{"compound": "Ba2Sr3Ca3", "space_group": "R-3m", "method": "ML-r2SCAN", "ΔEf [eV/atom]": 0.04}
{"compound": "ZnGeP2", "space_group": "I-42d, No. 122", "system": "zinc vacancy diffusion, ion charge: 2, path: the easiest", "method": "ML-HSE06 on a learned potential's paths", "diffusion energy barrier [eV]": 1.51}